compound & symmetry & system & method & remark & acceptor ionization energy (0/−1) [eV] \\
\hline
β-silicon triboride & - & Si-site N & ML-DD-RSH-CAM & further charges may be stable & 1.16 \\
IrAmF₆ & R-3, rhombohedral & vacant F site & ML-r2SCAN with HSE06 band edges & further charges may be stable & 1.68 \\
P₂Te₃ & P2₁/c, monoclinic & antisite Te on the P sublattice & ML-r2SCAN+rVV10 with HSE06 band edges & further charges may be stable & 0.85 \\
CuP₁₀ & P-1, triclinic & P-site Ge & ML-r2SCAN+rVV10 with HSE06 band edges & further charges may be stable & 0.42 \\
Sr4Nb2O9 & P63/m & Ni on Sr's site & ML-HSE06 & further charges may be stable & 3.80 \\
C20H22O6 & C2 & Ni on H's site & ML-HSE06 & further charges may be stable & 3.27 \\
SnHfSi₂O₇ & C2, monoclinic & Hf-site Ga & ML-r2SCAN with HSE06 band edges & further charges may be stable & 1.09 \\
AlN (aluminum nitride) & P4₂/mnm, tetragonal & Al-site Eu & ML-r2SCAN with HSE06 band edges & further charges may be stable & 3.57 \\
Ba4NpN5 & I4 & N on Np's site & ML-r2SCAN with HSE06 band edges & further charges may be stable & 1.05 \\
Ba3Y2O6 & I4/mmm & F on O's site & ML-HSE06 & further charges may be stable & 4.03 \\
CsSi₃BP₄ & C2/m, monoclinic & Cs-site Sr & ML-DD-RSH-CAM & further charges may be stable & 2.40 \\
Dy(IO₃)₃ (dysprosium iodate) & P2₁/c, monoclinic & Dy-site Al & ML-HSE06 & further charges may be stable; 4f levels left out & 3.77 \\
Ga₆Sr₅O₁₄ & P2₁/c, monoclinic & Sr-site Li & ML-HSE06 & further charges may be stable & 0.86 \\
CdCaTe₂ & P3m1, trigonal & Te-site N & ML-HSE06 & further charges may be stable & 0.20 \\
spinel magnesium chromite & - & native O interstitial & ML-HSE06 & further charges may be stable & 3.04 \\
GeO₂ (germanium dioxide) & Pca2₁, orthorhombic & Ge-site La & ML-r2SCAN & further charges may be stable & 1.68 \\